Estimates, from a fitted model

For each compound: ML-estimated C33 [GPa]; ML-estimated formation enthalpy [eV per atom]
BeP2 166 -0.44
SiBi3 55 0.02
Yb4Ge2S3O7 187 -2.69
TlV3S2Cl12 27.5 -1.11
Mo4.85Au0.15Si3 392 -0.37
CuS0.1Se0.9 85 -0.20
Fe5Ge0.04Si0.96B2 296 -0.31
Rb3NaCr2S8 28.9 -1.00
Ca0.8Ba0.2MgC2O6 108 -2.43
Ni0.05Ti0.95 159 -0.04
PSSe6Sn2Tl3 38.4 -0.38
LuNi2Mn2N0.85P0.15 (I4/mmm) 254 -0.64
ZrRu3Se8 151 -0.71
Zr1.3Al0.7 149 -0.41
As0.1Sb0.9 47.0 -0.04
KHSeO4 44.0 -1.27
F2 11.0 -0.22
HoRh2B2Ge (I4/mmm) 291 -0.72
HNiCl3 28.6 -0.92
Ba5Al2Br3F13 71 -3.82
CaBe2GeTeO7 172 -2.39
In0.06Mg0.94B2 259 -0.21
Gd2SeO5 195 -2.84
NiAg3Au2Cl11 41.4 -0.59
Pr0.3Nd0.7 58 -0.06
RbYbTaBiO6 169 -2.75
RbSnBr3 27.9 -1.33
BN3 56 0.02
Sc2Pb2Se7 77 -1.02
HoB2Pt2C 394 -0.63
AlAsS4 35.6 -0.58
Li3RbCr2O8 58 -2.09